Estimated by a model fitted to DFT

monoclinic HfO2, O_i defect and a single Cu interstitial side by side; estimated HSE06 (remark: shallow levels aren't counted); -1/-3 charge-state transition energy above the VBM: 5.25 eV
4H-carborundum (space group P6_3mc), substitutional S on the Si site adjacent to substitutional vanadium on the Si site; surrogate HSE06 (remark: shallow levels aren't counted); charge-state transition level (−1/0) referenced to the VBM: 2.69 eV